Estimates from a network trained on simulations for materials that may not exist (not calculations).

compound & functional & interfacial dipole shift [eV] \\
\hline
film of Ti$_{3}$O(10$\bar{1}$0) [P$\bar{3}$1c] on Cr$_{2}$O$_{3}$(01$\bar{1}$2) [R$\bar{3}$c] & ML-r2SCAN+rVV10 & -0.51 \\
Fd-3m MgAl2O4(100) on P63/mmc MgMoN2(10-12) & ML-r2SCAN+rVV10 & 0.49 \\
film of AlSb(111)B [F$\bar{4}$3m] on Ba$_{3}$P$_{2}$O$_{8}$(01$\bar{1}$5) [R$\bar{3}$m] & ML-r2SCAN+rVV10 & 1.84 \\
Pna21 LiB3O5(100) on Fm-3m SrS(100) & ML-r2SCAN+rVV10 & 0.54 \\
C2/c LaNbO4(110) on Pnnm RuSb2(010) & ML-r2SCAN+rVV10 & -1.07 \\
film of Li$_{2}$O(111) [Fm$\bar{3}$m] on AlF$_{3}$(10$\bar{1}$4) [R$\bar{3}$c], coincidence cell 3 & ML-r2SCAN+rVV10 & -1.69 \\
film of Ir$_{4}$Si$_{5}$(001) [P2$_{1}$/m] on Te$_{2}$O$_{5}$(001) [P2$_{1}$] & ML-r2SCAN+rVV10 & -1.13 \\
film of NbRu(111) [P4/mmm] on TiS$_{3}$(10$\bar{1}$) [P2$_{1}$/m] & ML-r2SCAN+rVV10 & -0.60 \\
film of LuNbO$_{4}$(010) [C2/c] on CaWO$_{4}$(001) [I4$_{1}$/a] & ML-r2SCAN+rVV10 & 0.24 \\
film of K$_{2}$MgH$_{4}$(001) [I4/mmm] on BeS(100) [F$\bar{4}$3m], coincidence cell 2 & ML-r2SCAN+rVV10 & -3.19 \\
film of Sb$_{2}$Te$_{2}$Se(0001) [R$\bar{3}$m] on CdTe(100) [F$\bar{4}$3m] & ML-r2SCAN+rVV10 & -0.40 \\
film of Au(111) [Fm$\bar{3}$m] on NaF(100) [Fm$\bar{3}$m] & ML-r2SCAN+rVV10 & 0.94 \\
film of Mo$_{3}$B$_{2}$(110) [P4/mbm] on CdS(10$\bar{1}$0) [P6$_{3}$mc] & ML-r2SCAN+rVV10 & 0.17 \\
P63/mmc Pm(0001) on P42/mnm SnO2(100) & ML-r2SCAN+rVV10 & -2.39 \\
film of OsP$_{2}$(101) [Pnnm] on PbSe(100) [Fm$\bar{3}$m] & ML-r2SCAN+rVV10 & 0.92 \\
film of LaAsTe(100) [Pnma] on CaAgAs(10$\bar{1}$0) [P$\bar{6}$2m] & ML-r2SCAN+rVV10 & -1.19 \\